Neural-network predictions

Crystal	Space group	Case	Method	Remark	Result
La₂S₃ (lanthanum sulfide)	Pnma, no. 62	(101) slab, from the bulk band edges	ML-hybrid DFT (HSE06)	-	IP 5.47 eV
two-layer KC₃H₃O₃ slab	-	-	ML-r²SCAN+rVV10	this method failed a lab check	work of separation W_sep 0.223 J m⁻²
K₂NbZnCrW₂O₁₃	P-1, no. 2	-	ML-r²SCAN+U	without LO-TO splitting	top zone-centre optical mode 950 cm^-1
In₅GeSb₃	Pnma, no. 62	-	ML-DFT (r2SCAN)	-	compression modulus 40.4 GPa
two-layer CoC₂N₂S₂ slab	-	-	ML-r²SCAN+rVV10	this method failed a lab check	work of separation W_sep 0.219 J m⁻²
CaSb2O6	I41/a	-	ML-DD-r²SCANH with spin-orbit coupling	-	estimated bandgap 5.70 eV
Ni₃SeRh₂	Cmmm, no. 65	-	ML-DFT (r2SCAN)	-	estimated bandgap 0.00 eV
CuNiSe₄	C2/m, no. 12	-	ML-r²SCAN+rVV10	-	estimated bandgap 0.00 eV